Estimates from a network trained on simulations (not simulated directly):

[ML-r²SCAN] Zr2AuZn [I4/mmm]: resistivity–mean free path product along the worst axis = 12 ×10⁻¹⁶ Ω m²
[ML-r²SCAN] Zr4Cu3Ga [Pmm2]: resistivity–mean free path product along the worst axis = 26 ×10⁻¹⁶ Ω m²
[ML-r²SCAN] LaNiSi2 [P-3m1]: resistivity–mean free path product along the worst axis = 23 ×10⁻¹⁶ Ω m²
[ML-r2SCAN+rVV10] SrZnSbAs [I4/mmm]: resistivity–mean free path product along the worst axis = 433 ×10⁻¹⁶ Ω m²